LaCa2PtSn (I4mm)
functional: ML-DFT-r2SCAN
interband contribution to ε2 at 0.75 eV: 19.5